Machine-learning estimates, not calculations

Im-3m W(110) on P4/nmm PrSF(001) by ML-estimated r2SCAN+rVV10 (remark: this method failed a lab check: work of separation) => work of separation 1.91 J/m²
film of hexagonal Hf (0001) on orthorhombic VB (111) by ML-estimated r2SCAN+rVV10 => work of separation 4.58 J/m²
film of cubic SrZrO$_3$ (110) on tetragonal LaCuOSe (100) by ML-estimated r2SCAN+rVV10 => work of separation 1.06 J/m²
film of tetragonal Hf$_2$Si (001) on tetragonal Co$_2$B (101) by ML-estimated r2SCAN+rVV10 => work of separation 4.9 J/m²
Ag (001) on HfO$_2$ (001) (tetragonal zirconia type) by ML-estimated r2SCAN+rVV10 (remark: this method failed a lab check: a work of adhesion's change between two substrates) => work of separation 0.69 J/m²
film of TaN (10$\bar{1}$1) (P$\bar{6}$2m) on orthorhombic PbBr$_2$ (001) by ML-estimated r2SCAN+rVV10 (remark: this method failed a lab check: work of separation) => work of separation 0.99 J/m²
film of fcc Pt (110) on cubic GaAs (100) by ML-estimated r2SCAN+rVV10 (remark: this method failed a lab check: work of separation) => work of separation 3.1 J/m²
film of orthorhombic Y$_4$C$_5$ (010) on monoclinic Cu$_2$GeS$_3$ (010) by ML-estimated r2SCAN+rVV10 (remark: this method failed a lab check: work of separation) => work of separation 2.07 J/m²
film of cubic MgAg (110) on zircon-type HfSiO$_4$ (101) by ML-estimated r2SCAN+rVV10 (remark: this method failed a lab check: work of separation) => work of separation 1.65 J/m²
Im-3m W(110) on F-43m BP(110) by ML-estimated r2SCAN+rVV10 (remark: this method failed a lab check: work of separation) => work of separation 3.98 J/m²
film of cubic MgPd (100) on trigonal MgCl$_2$ (0001) by ML-estimated r2SCAN+rVV10 (remark: this method failed a lab check: work of separation) => work of separation 0.43 J/m²
film of L12 Ni$_3$Si (111) on CrB-type TaB (001) by ML-estimated r2SCAN+rVV10 => work of separation 4.55 J/m²
Fm-3m AcH2(111) on R-3m SnSb2Te4(0001) by ML-estimated r2SCAN+rVV10 (remark: this method failed a lab check: work of separation) => work of separation 1.38 J/m²
Li(110) on Al2O3(0001) (corundum structure) by ML-estimated r2SCAN+rVV10 (remark: this method failed a lab check: a work of adhesion's change between two substrates) => work of separation 1.96 J/m²
Im-3m Nb(100) on I4/mcm V5Si3(100) by ML-estimated r2SCAN+rVV10 => work of separation 5.45 J/m²
Cr (110) on pseudobrookite-type Ta$_3$N$_5$ (011) by ML-estimated r2SCAN+rVV10 (remark: this method failed its lab check) => work of separation 2.5 J/m²
film of tetragonal PdHg (110) on rhombohedral GeSb$_2$Te$_4$ (0001) by ML-estimated r2SCAN+rVV10 (remark: this method failed a lab check: work of separation) => work of separation 0.87 J/m²
film of MAX-phase Ti$_2$AlN (0001) on antifluorite Na$_2$Te (110) by ML-estimated r2SCAN+rVV10 (remark: this method failed a lab check: work of separation) => work of separation 1.38 J/m²
Sc (0001) on In$_2$O$_3$ (01$\bar{1}$2) (corundum type) by ML-estimated r2SCAN+rVV10 (remark: this method failed a lab check: a work of adhesion's change between two substrates) => work of separation 5.57 J/m²
film of orthorhombic RuB$_2$ (001) on monoclinic Pd$_5$B$_2$ (100) by ML-estimated r2SCAN+rVV10 => work of separation 3.55 J/m²
P63/mmc PdTe(10-10) on Cmcm Fe3Al2Si4(010) by ML-estimated r2SCAN+rVV10 => work of separation 2.42 J/m²
film of tetragonal Sn (110) on monoclinic Ni$_3$Sn$_4$ (100) by ML-estimated r2SCAN+rVV10 => work of separation 2.45 J/m²
film of hexagonal Zr$_5$Al$_3$C (10$\bar{1}$0) on hexagonal ScAl$_3$C$_3$ (0001) by ML-estimated r2SCAN+rVV10 (remark: this method failed a lab check: work of separation) => work of separation 2.08 J/m²
P4/mmm FePt(101) on I4/mcm Ta5Si3(110) by ML-estimated r2SCAN+rVV10 => work of separation 4.17 J/m²